Estimated by a model fitted to DFT

Within ML-predicted HSE06, C on Ga's site next to interstitial C in zinc-blende GaSb [F-43m] (remark: shallow levels aren't counted) is found to have a (+/−) thermodynamic transition level above the valence band edge of 0.35 eV.
Within ML-estimated HSE06, Co on C's site next to interstitial Mn in 4H-SiC [P63mc] (remark: shallow levels aren't counted) is found to have a (3+/2+) thermodynamic transition level below the conduction band edge of 2.91 eV.
A pair made of interstitial Li and interstitial F in zinc-blende SiGe (ordered arrangement of the alloy atoms) was studied in ML-HSE06, where its binding energy of the complex (Fermi level in the middle of the gap, energy released on pairing) equals 0.59 eV.
As on Ga's site next to La on Ga's site in zinc-blende GaAs [F-43m] was studied in ML-predicted HSE06 (remark: shallow levels aren't counted), where its (2+/+) thermodynamic transition level above the valence band edge equals 0.52 eV.
A pair made of a N antisite on the Si site and As replacing O in N2 O1 Si2 [Cmc2_1] was studied in ML-predicted HSE06 (remark: shallow levels aren't counted), where its (3−/4−) thermodynamic transition level above the valence band edge equals 5.94 eV.
Within estimated HSE06, interstitial Li next to interstitial N in wurtzite GaN [P63mc] is found to have a binding energy of the complex ((Li_i–N_i)^{0} from Li_i^{+} + N_i^{-}, energy released on pairing) of 1.4 eV.
A pair made of interstitial Co and interstitial Be in calcium fluoride (CaF2) [Fm-3m] was studied in estimated HSE06 (remark: shallow levels aren't counted), where its (0/−) thermodynamic transition level above the valence band edge equals 8.38 eV.
Ag on Hf's site next to Se on O's site in monoclinic HfO2 [P21/c] was studied in ML-estimated HSE06, where its binding energy of the complex ((Ag_Hf–Se_O)^{3+} from Ag_Hf^{-} + Se_O^{4+}, energy released on pairing) equals 3.94 eV.
Within ML-HSE06, a pair made of an O self-interstitial and Cl replacing O in cubic Y2O3 [Ia-3] (remark: shallow levels aren't counted) is found to have a (3+/+) thermodynamic transition level above the valence band edge of 0.52 eV.
B migration by the interstitial mechanism in GeO2 [P3121] (α-quartz, charge +3) was studied in surrogate r2SCAN, where its migration barrier equals 0.8 eV.
A pair made of P replacing O and Mg replacing Zr in monoclinic ZrO2 [P2_1/c] was studied in ML-estimated HSE06, where its binding energy of the complex ((Mg_Zr–P_O)^{7+} from Mg_Zr^{0} + P_O^{7+}, energy released on pairing) equals 2.51 eV.
Within estimated r2SCAN, Cl migration by the vacancy mechanism in TaN [P-6m2] (WC-type, on N's site, paired with a vacancy of N) is found to have a migration barrier of 4.5 eV.
Within ML-predicted r2SCAN, diffusion of interstitial W in zinc-blende InP (q=+2) is found to have a migration barrier of 1.38 eV.
Within ML-predicted HSE06, diffusion of interstitial Mn in wurtzite AlN (q=+1) is found to have a migration barrier of 2.6 eV.
A pair made of the La vacancy and Ag replacing Al in rhombohedral LaAlO3 was studied in surrogate HSE06, where its binding energy of the complex ((Ag_Al–V_La)^{5-} from Ag_Al^{2-} + V_La^{3-}, energy released on pairing) equals -0.79 eV.
A pair made of interstitial O and Ag replacing Si in β-Si3N4 was studied in surrogate HSE06, where its binding energy of the complex (Fermi level at the valence band maximum, energy released on pairing) equals 0.93 eV.